Estimated by a model fitted to DFT

Within ML-estimated r²SCAN+rVV10, Ti2O (10-10) with a WC (10-10) overlayer is found to have a work of interfacial separation of 6.1 J/m².